Estimated by a model fitted to DFT

[ML-estimated HSE06] α-quartz SiO2 (P3221), extra, interstitial K atom beside a Cu atom at an interstitial site: reaction energy gain for Cu_i(+1) + K_i(+1) → Cu_i–K_i(+2) = -0.91 eV
[ML-HSE06] zincite (ZnO), Sn on Zn's site next to Y on Zn's site: binding energy, neutral complex from neutral partners = -0.03 eV
[surrogate HSE06] 4H-SiC, -1 state of As_Si with a neighbouring V_Si: migration barrier = 4.23 eV
[estimated HSE06] diamond, nearest-neighbour configuration of the Zn-on-C substitution and one Pt atom in place of a host C atom: binding energy with pair and constituents neutral = 5.57 eV